# A fitted model's guesses for known or invented materials (not simulated directly)

[ML-r²SCAN] ScZn on an a-HfO2 substrate (remark: a learned potential made the glass): unrelaxed W_sep = 3.45 J/m2
[ML-r²SCAN] crystalline Pd3Co on an a-HfO2 substrate (remark: a learned potential made the glass): unrelaxed W_sep = 1.32 J/m2
[ML-r²SCAN] crystalline WZrN2 on amorphous HfO2 with 4.5 O/nm² between them (remark: a learned potential made the glass): unrelaxed W_sep = 4.59 J/m2
[ML-r²SCAN] crystalline W3Lu on an a-SiO2 substrate (remark: a learned potential made the glass): unrelaxed W_sep = 2.90 J/m2
[ML-r²SCAN] largely disordered La3Ir on an a-HfO2 substrate, with 2 interfacial O atoms per nm² (remark: a learned potential made the glass): unrelaxed W_sep = 3.66 J/m2
[ML-r²SCAN] Sn3Pt on an a-ZrO2 substrate (remark: a learned potential made the glass): unrelaxed W_sep = 0.45 J/m2
[ML-r²SCAN] Mn3Ta on an a-HfSiO4 substrate (remark: a learned potential made the glass): unrelaxed W_sep = 1.96 J/m2
[ML-r²SCAN] crystalline V3MoN4 on an a-ZrO2 substrate, with 7 interfacial O atoms per nm² (remark: a learned potential made the glass): unrelaxed W_sep = 3.76 J/m2
[ML-r²SCAN] Ti3Lu on an a-ZrO2 substrate (remark: a learned potential made the glass): unrelaxed W_sep = 4.67 J/m2
[ML-r²SCAN] crystalline MoTiC2 on amorphous ZrO2 (remark: a learned potential made the glass): unrelaxed W_sep = 1.48 J/m2
[ML-r²SCAN] Zr3Ru on amorphous Al2O3 (remark: a learned potential made the glass): unrelaxed W_sep = 3.35 J/m2
[ML-r²SCAN] crystalline HfWN2 on amorphous Al2O3 with 7 O/nm² between them (remark: a learned potential made the glass): unrelaxed W_sep = 3.92 J/m2
[ML-r²SCAN] crystalline WTlC2 on an a-Al2O3 substrate, with 2 interfacial O atoms per nm² (remark: a learned potential made the glass): unrelaxed W_sep = 1.60 J/m2
[ML-r²SCAN] crystalline Au3YC4 on an a-Al2O3 substrate (remark: a learned potential made the glass): unrelaxed W_sep = 1.54 J/m2
[ML-r²SCAN] Ru3Mn on amorphous Al2O3 (remark: a learned potential made the glass): unrelaxed W_sep = 1.63 J/m2
[ML-r²SCAN] largely disordered Mo on amorphous ZrO2 with 4.5 O/nm² between them (remark: a learned potential made the glass): unrelaxed W_sep = 2.82 J/m2
[ML-r²SCAN] crystalline IrTa on amorphous HfO2 (remark: a learned potential made the glass): unrelaxed W_sep = 3.81 J/m2
[ML-r²SCAN] crystalline Ni3Pt on an a-HfO2 substrate (remark: a learned potential made the glass): unrelaxed W_sep = 1.53 J/m2
[ML-r²SCAN] Si3Ir on an a-ZrO2 substrate, with 7 interfacial O atoms per nm² (remark: a learned potential made the glass): unrelaxed W_sep = 3.07 J/m2
[ML-r²SCAN] largely disordered Ni3Hf on an a-ZrO2 substrate, with 7 interfacial O atoms per nm² (remark: a learned potential made the glass): unrelaxed W_sep = 3.74 J/m2
[ML-r²SCAN] largely disordered CaOs on amorphous ZrO2 with 2 O/nm² between them (remark: a learned potential made the glass): unrelaxed W_sep = 4.02 J/m2
[ML-r²SCAN] crystalline Hf3GaN4 on an a-Al2O3 substrate (remark: a learned potential made the glass): unrelaxed W_sep = 1.10 J/m2
[ML-r²SCAN] largely disordered Y3Rh on an a-HfO2 substrate, with 7 interfacial O atoms per nm² (remark: a learned potential made the glass): unrelaxed W_sep = 3.77 J/m2
[ML-r²SCAN] Zr3Si on an a-SiO2 substrate (remark: a learned potential made the glass): unrelaxed W_sep = 2.38 J/m2